Learned estimates of DFT results for materials that may not exist (not calculations):

We ran ML-r²SCAN on Ru2ZrSi (Fm-3m, no. 225) and found that its formation energy from the elements is -0.81 eV per atom.
When the In0.125Ga0.875As–In0.5Al0.5As0.125P0.875 heterointerface, (001) orientation, at the in-plane lattice constant of GaAs is calculated with ML-HSE06+SOC (remark: this method failed a lab check), the valence band step from In0.5Al0.5As0.125P0.875 to In0.125Ga0.875As is 0.72 eV.
When the (11-1) surface of P2O5 (C2/c) (from the bulk band edges) is calculated with ML-r²SCAN, the ionization potential (IP) is 9.49 eV.
When the GaAs0.625Sb0.375–Al0.25Ga0.75As heterointerface, (110) orientation, at the in-plane lattice constant of GaAs is calculated with ML-HSE06+SOC (remark: this method failed a lab check), the valence band step from Al0.25Ga0.75As to GaAs0.625Sb0.375 is 0.72 eV.
When Zn2VO3(PO4) (Cm, no. 8) is calculated with ML-HSE06, the ε_inf is 3.67.
When Co3InSn2 (P6/mmm, no. 191) is calculated with ML-r²SCAN, the predicted energy gap is 0.00 eV.
When Mg2Rh3Al5 (R-3m, no. 166) is calculated with ML-r²SCAN, the elastic shear modulus is 55 GPa.
We ran ML-r²SCAN on HfBNi3 (Cmcm, no. 63) and found that its ωp is 3.61 eV.